Estimates for ideal, clean interfaces

compound & functional & remark & result \\
\hline
Fm-3m Co2FeAl(111) on Pnma PdSi(101) & ML-predicted r²SCAN+rVV10 & - & work of interfacial separation 4.07 J m⁻² \\
monoclinic Nb$_2$Se$_3$(10$\bar{1}$)/cubic Cs$_2$PbCl$_6$(100) & ML-predicted r²SCAN+rVV10 & this method failed a lab check: work of separation & work of interfacial separation 0.21 J m⁻² \\
I4/mmm Mn2Au(001) on P-6m2 GaSe(0001) & ML-predicted r²SCAN+rVV10 & this method failed a lab check: work of separation & work of interfacial separation 0.93 J m⁻² \\
hexagonal Sr(10$\bar{1}$0)/hexagonal MoS$_2$(0001) & ML-predicted r²SCAN+rVV10 & this method failed a lab check: work of separation & work of interfacial separation 1.18 J m⁻² \\
rhombohedral Sr$_2$NBr(10$\bar{1}$4)/orthorhombic Sr$_2$Sn(001) & ML-predicted r²SCAN+rVV10 & - & work of interfacial separation 0.75 J m⁻² \\
cubic TiRu(100)/cubic RbCaF$_3$(110) & ML-predicted r²SCAN+rVV10 & this method failed a lab check: work of separation & work of interfacial separation 1.01 J m⁻² \\
monoclinic Co$_2$Al$_9$(001)/cubic SrPd$_2$(100) & ML-predicted r²SCAN+rVV10 & - & work of interfacial separation 3.43 J m⁻² \\
Fd-3m La2Zr2O7(110) on P2/c InNbO4(110) & ML-predicted r²SCAN+rVV10 & - & work of interfacial separation 1.6 J m⁻² \\
tetragonal BaTiO$_3$(100)/orthorhombic SrZrO$_3$(101) & ML-predicted r²SCAN+rVV10 & - & work of interfacial separation 3.05 J m⁻² \\
Fd-3m LaNi2(100) on C2/m TaSb2(20-1) & ML-predicted r²SCAN+rVV10 & - & work of interfacial separation 2.26 J m⁻² \\
rhombohedral Bi(01$\bar{1}$2)/cubic Ir(100) & ML-predicted r²SCAN+rVV10 & - & work of interfacial separation 3.22 J m⁻² \\
Ta(110) on SrSnO3(001) (orthorhombic perovskite structure) & ML-predicted r²SCAN+rVV10 & this method failed a lab check: a work of adhesion's change between two substrates & work of separation (WoS) 4.07 J m⁻² \\
cubic Nb(110)/hexagonal TaGe$_2$(0001) & ML-predicted r²SCAN+rVV10 & - & work of interfacial separation 4.18 J m⁻² \\
cubic Fe(111)/rhombohedral Ba$_2$BiSbO$_6$(10$\bar{1}$4) & ML-predicted r²SCAN+rVV10 & this method failed a lab check: work of separation & work of interfacial separation 1.79 J m⁻² \\
Pnma SrNbO3(010) on Cmcm BaZnOS(010) & ML-predicted r²SCAN+rVV10 & this method failed a lab check: work of separation & work of interfacial separation 0.88 J m⁻² \\
P6/mmm YbSi2(11-20) on I-42d CuInSe2(110) & ML-predicted r²SCAN+rVV10 & this method failed a lab check: work of separation & work of interfacial separation 0.8 J m⁻² \\
tetragonal Ni$_3$P(100)/orthorhombic FeAl$_3$Si$_2$(001) & ML-predicted r²SCAN+rVV10 & - & work of interfacial separation 3.87 J m⁻² \\
orthorhombic Cs$_2$P$_3$(001)/cubic BAs(110) & ML-predicted r²SCAN+rVV10 & - & work of interfacial separation 0.3 J m⁻² \\
hexagonal Zr$_2$InN(0001)/tetragonal SrBr$_2$(001) & ML-predicted r²SCAN+rVV10 & this method failed a lab check: work of separation & work of interfacial separation 0.8 J m⁻² \\
tetragonal HfH$_2$(101)/hexagonal NbB$_2$(10$\bar{1}$1) & ML-predicted r²SCAN+rVV10 & - & work of interfacial separation 2.98 J m⁻² \\
orthorhombic Ti$_3$B$_4$(001)/orthorhombic PtO$_2$(100) & ML-predicted r²SCAN+rVV10 & this method failed a lab check: work of separation & work of interfacial separation 5.66 J m⁻² \\
monoclinic Sr$_2$Ru$_3$O$_{10}$(10$\bar{1}$)/cubic Co$_2$MnGe(100) & ML-predicted r²SCAN+rVV10 & - & work of interfacial separation 3.82 J m⁻² \\
Fm-3m Fe3Si(111) on P63/mmc Mg(10-10) & ML-predicted r²SCAN+rVV10 & - & work of interfacial separation 1.99 J m⁻² \\
hexagonal Nb$_2$GaC(0001)/cubic AlP(110) & ML-predicted r²SCAN+rVV10 & this method failed a lab check: work of separation & work of interfacial separation 3.12 J m⁻² \\
hexagonal Ta$_2$AlC(0001)/cubic RbH(110) & ML-predicted r²SCAN+rVV10 & this method failed a lab check: work of separation & work of interfacial separation 0.57 J m⁻² \\
I4/mcm Cr5B3(101) on P63mc GaN(11-20) & ML-predicted r²SCAN+rVV10 & this method failed a lab check: work of separation & work of interfacial separation 3.12 J m⁻² \\
TiSi(210) (FeB type) covered by Ir(001) & ML-predicted r²SCAN+rVV10 & this method has passed no lab check, and failed one on pairs that react & work of separation (WoS) 5.17 J m⁻² \\
tetragonal Mo$_3$B$_2$(100)/cubic Na(100) & ML-predicted r²SCAN+rVV10 & - & work of interfacial separation 1.6 J m⁻² \\
Fm-3m Ir2P(100) on C2/m Ni3Sn4(001) & ML-predicted r²SCAN+rVV10 & - & work of interfacial separation 3.7 J m⁻² \\
cubic Ag(100)/tetragonal Ir$_3$Si(001) & ML-predicted r²SCAN+rVV10 & - & work of interfacial separation 3.05 J m⁻² \\
cubic V$_3$Si(100)/cubic Na(100) & ML-predicted r²SCAN+rVV10 & - & work of interfacial separation 1.31 J m⁻² \\
I4/mmm Sr4P2O(101) on P3221 SiO2(10-10) & ML-predicted r²SCAN+rVV10 & - & work of interfacial separation 2.03 J m⁻² \\